Surrogate-model predictions

Calculations on the As_O-Ti_Hf pair in monoclinic HfO2 in P21/c with ML-predicted HSE06 yield a binding energy (positive if they attract) (As_O(-1) + Ti_Hf(-2) → As_O–Ti_Hf(-3)) of -0.13 eV.

Calculations on Ag on Ga's site next to Sc on Ga's site in wurtzite GaN with ML-HSE06 yield a stabilization energy of the pair in Ag_Ga(-1) + Sc_Ga(0) → Ag_Ga–Sc_Ga(-1) of 0.09 eV.